Surrogate-model predictions

F-43m AlAs(110) on Pnma LaInO3(001) | estimated r2SCAN+rVV10 | work of separation 1.99 J/m²
ZrSi₂(010) on top of Sr₃As₄(110) | estimated r2SCAN+rVV10 (remark: this method failed a lab check: work of separation) | work of separation 1.73 J/m²
ZnCr₂O₄(100) on top of ZnSnAs₂(100) | estimated r2SCAN+rVV10 | work of separation 1.69 J/m²
Cu₂ZnGeS₄(001) on top of Ca₃Ti₂O₇(110) | estimated r2SCAN+rVV10 | work of separation 0.85 J/m²
HoTe(100) on top of AcH₂(110) | estimated r2SCAN+rVV10 | work of separation 0.99 J/m²
Fm-3m SrCl2(111) on Fm-3m PbSe(110) | estimated r2SCAN+rVV10 | work of separation 0.3 J/m²
TiSi(001) on top of CuS(0001) | estimated r2SCAN+rVV10 | work of separation 2.46 J/m²
Pm(0001) on top of PrMg₂(111) | estimated r2SCAN+rVV10 | work of separation 2.05 J/m²
Mo₃Ga(100) on top of NiCl₂(0001) | estimated r2SCAN+rVV10 (remark: this method failed a lab check: work of separation) | work of separation 0.66 J/m²
hexagonal Co(101̄0) on top of Bi₂O₂Se(101) | estimated r2SCAN+rVV10 (remark: this method failed a lab check: work of separation) | work of separation 1.63 J/m²
YB₁₂(111) on top of rhombohedral InSe(0001) | estimated r2SCAN+rVV10 (remark: this method failed a lab check: work of separation) | work of separation 0.3 J/m²
Rh(100) on top of Mg₃NF₃(100) | estimated r2SCAN+rVV10 (remark: this method failed a lab check: work of separation) | work of separation 1.72 J/m²
Mo₃Si(100) on top of SrCl₂(110) | estimated r2SCAN+rVV10 (remark: this method failed a lab check: work of separation) | work of separation 0.88 J/m²
ScPt₃(111) on top of PtSe₂(0001) | estimated r2SCAN+rVV10 | work of separation 1.63 J/m²
I4/m Nb5Te4(110) on Pm-3m PrHg(110) | estimated r2SCAN+rVV10 | work of separation 1.14 J/m²
Li(110) on TaC(001) (rock salt structure) | estimated r2SCAN+rVV10 (remark: this method has passed no lab check, and failed one on pairs that react) | work of separation 1.79 J/m²
Fm-3m Rh2P(100) on P63/mmc PdTe(10-10) | estimated r2SCAN+rVV10 | work of separation 2.64 J/m²
TiRu(110) on top of PtAl(110) | estimated r2SCAN+rVV10 | work of separation 3.86 J/m²
C2 Ni5Ge3(100) on Pm-3m TiRe(110) | estimated r2SCAN+rVV10 | work of separation 4.46 J/m²
Mo(110) on Si3N4(10−10) (α-silicon nitride structure) | estimated r2SCAN+rVV10 (remark: this method failed its lab check) | work of separation 3.26 J/m²
Cd(0001) on top of PtAl(100) | estimated r2SCAN+rVV10 | work of separation 1.73 J/m²
P63/m Nb3S4(10-10) on P63/mcm Sc5Ge3(10-10) | estimated r2SCAN+rVV10 | work of separation 2.42 J/m²
Cmcm ZrGe2(021) on Pm-3m HfRu(110) | estimated r2SCAN+rVV10 | work of separation 3.13 J/m²
Ta₂Se(001) on top of Bi₂GeO₅(100) | estimated r2SCAN+rVV10 (remark: this method failed a lab check: work of separation) | work of separation 0.33 J/m²
Pd₃Sn(110) on top of Ba₂CaWO₆(110) | estimated r2SCAN+rVV10 (remark: this method failed a lab check: work of separation) | work of separation 1.28 J/m²
Cmce CoGe2(201) on Pmmn Cu3Ge(001) | estimated r2SCAN+rVV10 | work of separation 2.01 J/m²
TiN(100) on top of Ti₃AlN(110) | estimated r2SCAN+rVV10 | work of separation 3.63 J/m²
TiC(100) on top of Ti₉Se₂(010) | estimated r2SCAN+rVV10 | work of separation 2.46 J/m²
Im-3m Cs(111) on P63/mmc Ti(0001) | estimated r2SCAN+rVV10 | work of separation 0.68 J/m²
P-4m2 Ga2AsP(001) [zincblende (100)] on P42/nmc HfO2(001) | estimated r2SCAN+rVV10 | work of separation 0.56 J/m²
AlGaN₂(100) [wurtzite (11-20)] on top of NaNO₃(101̄1) | estimated r2SCAN+rVV10 | work of separation 0.77 J/m²
AlB2-type YSi₂(101̄0) on top of BaWO₄(001) | estimated r2SCAN+rVV10 (remark: this method failed a lab check: work of separation) | work of separation 0.53 J/m²